These calculated values have been blurred a little, so none is exact.

The entry for Re on W's site next to a vacancy of Se in 2H-WSe2 (P63/mmc) (remark: the donor level of Re_W is probably too deep) records the approximate HSE06 binding energy (positive if they attract) (between neutral defects) as about 1.1 eV.
Approximate HSE06 puts the binding energy (positive if they attract) (between neutral defects) for H(i)–Mn(Ga) in GaN at 2.65 eV.
The approximate HSE06 prediction for the binding energy (positive if they attract) (between neutral defects) of Li(i)–B(Si) in Si is 1.98 eV.
For N on O's site next to a vacancy of O in monoclinic HfO2 (P21/c), approximate HSE06 gives the binding energy (positive if they attract) (between neutral defects) as 3.3 eV.
If you need the binding energy (positive if they attract) (between neutral defects) for Sn(Si)–As(Si) in Si, approximate HSE06 gives about -0.02 eV.
According to approximate HSE06, the binding energy (positive if they attract) (between neutral defects) for O(i)–Sn(In) in monoclinic ZnGaInO4 (P2/m, monoclinic, chemically ordered alloy) equals about 0.04 eV.
Q: What is the approximate HSE06 binding energy (positive if they attract) (between neutral defects) for Si(As)–N(As) in GaAs? A: about -0.4 eV.
With approximate HSE06, the binding energy (positive if they attract) (between neutral defects) for Sr(Zr)–Sr(Zr) in monoclinic ZrO2 (remark: the host may rearrange around Sr_Zr–Sr_Zr(0); the host may rearrange around Sr_Zr(0)) is about 1.4 eV.
In the approximate HSE06 description of H(i)–Ca(Zr) in m-ZrO2 (remark: the host may rearrange around Ca_Zr(0)), the binding energy (positive if they attract) (between neutral defects) is 3.66 eV.
Approximate HSE06 | La(Zr)–F(O) in monoclinic ordered Hf0.5Zr0.5O2 (Pc, monoclinic, chemically ordered alloy) | binding energy (positive if they attract) (between neutral defects) | 5.30 eV
